Machine-learning estimates, not calculations

{"formula": "Tc(10-11) (P63/mmc) grown on Al2Ge2O7(11-1) (C2/c)", "xc": "ML-estimated r²SCAN+rVV10", "remark": "this method failed a lab check: work of separation", "separation work [J m-2]": 1.2}
{"formula": "Pm-3m YbPd(110) on Pm-3m KMgF3(110)", "xc": "ML-estimated r²SCAN+rVV10", "remark": "this method failed a lab check: work of separation", "separation work [J m-2]": 0.91}